crystal; symmetry; system; method; remark; result
Ca9 Ge5; P63/m; Ge_i migration, path: the easiest; ML-HSE06 on a learned potential's paths; -; diffusion barrier 0.81 eV
BaxSr1−xTiO3 (x = 0.5)/LaAlxSc1−xO3 (x = 0.75) heterojunction on SrTiO3(001); -; -; an ML model of a dielectric-dependent hybrid with spin–orbit coupling; this method failed a lab check; valence band offset (Ba0.5Sr0.5TiO3 relative to LaAl0.75Sc0.25O3) 0.32 eV
amorphous SiO2–HfO2 dielectric stack incorporating a layer of Mo–Mg–O with cation fractions of 75% Mo and 25% Mg; -; -; ML-r2SCAN; "a learned potential made the glass; this method failed a lab check; the HfO2 is largely crystalline"; V_th shift -0.246 V
Ti0.76La0.24O1.88 glass; -; -; ML-r²SCAN+rVV10; a learned potential made the glass; formation energy per atom -3.47 eV atom⁻¹
N2 Se1 Te2 Y4; C2/m; -; ML-r2SCAN; -; formation energy from the elements -1.92 eV atom⁻¹
In0.85Y0.15O1.5 glass; -; -; ML-r²SCAN with HSE06's shift; "a learned potential made the glass; this method failed a lab check"; predicted E_g (Tauc) 2.29 eV
GaAs0.3125P0.6875/In0.5Al0.375Ga0.125P on GaP(001); -; -; ML-HSE06 with spin–orbit coupling; this method failed a lab check; valence band offset (GaAs0.3125P0.6875 relative to In0.5Al0.375Ga0.125P) 0.27 eV
K-terminated KMgF3 (001) covered by Pt3Sn (111); -; -; ML-r²SCAN+rVV10 with HSE06 band edges; -; Schottky barrier to the conduction band 5.56 eV
Cu3 S6 Sc2 Y1(10-10) surface; P31m; from the bulk band edges; ML-HSE06; -; ionisation energy 5.81 eV
VB/AlP (110) stack; -; -; ML-r²SCAN with HSE06 band edges; this method failed a lab check; Schottky barrier to the conduction band 0.67 eV
HfMo3V6Si2; P3m1; -; ML-PBEsol; -; predicted band gap 0.00 eV
Al1 Li1 Sn1(1 1 0) surface; F-43m; -; ML-r2SCAN; -; E_surf 0.77 J m⁻²
Ag1 Al1 Hg2 Te4; I-4; neutral vacant Te site (Va_Te), Te-rich; ML-r2SCAN; -; formation energy E_f 1.83 eV
Co1 O3 Sr1; R-3m; -; ML-r²SCAN+U; -; formation energy from the elements -1.92 eV atom⁻¹
amorphous Sb50Al50 oxide; -; -; ML-r2SCAN; a learned potential made the glass; formation energy per atom -2.38 eV atom⁻¹
Al1 H6 O12 P3; R3c; -; ML-r2SCAN; -; formation energy from the elements -1.95 eV atom⁻¹
Ge1 Zr3; Pmmn; -; ML-r2SCAN; -; Drude plasma energy ħΩ_p 3.05 eV
Mg1 Pt5 Sc6(1 1 2) surface; Cmmm; -; ML-r2SCAN; -; work function Φ 3.47 eV
Ga4Te3Au8S9; C2; -; ML-TASK; -; predicted band gap 1.48 eV
amorphous Sb18Se42Te40; -; -; ML-r²SCAN+D3; a learned potential made the glass; predicted electronic band gap ignoring tail states 0.94 eV
R-3m NaErS2(0001) on Cmce Bi2TeO6(010); -; -; ML-r²SCAN+rVV10 with HSE06 band edges; 4f levels left out; valence band offset (NaErS2 relative to Bi2TeO6) 1.87 eV
KRb4NiH10Ir; P42/mnm; -; ML-r2SCAN; -; effective mass of electrons 1.21 m_e
PtSi/diamond (110) stack; -; -; ML-r2SCAN; -; interface energy 3.90 J m⁻²
Cu6 Mg2 Te1; P-62m; -; ML-r2SCAN; -; predicted band gap 0.00 eV